Surrogate-model predictions

compound & method & remark & result \\
\hline
Pnma CaZrO3(100) covered by P63/mcm Hf5Si3(10-10) & ML-predicted r2SCAN+rVV10 & this method failed a lab check: work of separation & separation work 2.46 J m⁻² \\
Pm-3m ScAl3(110) on F-43m CdTe(110) & ML-predicted r2SCAN+rVV10 & this method failed a lab check: work of separation & separation work 1.11 J m⁻² \\
Fm-3m La(111) on P63/mmc VP(10-10) & ML-predicted r2SCAN+rVV10 & - & separation work 2.76 J m⁻² \\
Pd(001) coating on Ta-terminated tungsten carbide-type TaN(0001) & ML-predicted r2SCAN+rVV10 & this method has passed no lab check, and failed one on pairs that react & ideal work of separation (W_sep) 5.88 J m⁻² \\